orthorhombic SrNpP₂O₈ [No. 64]
functional: ML-DFT-r2SCAN
enthalpy of formation: -3.1 eV per atom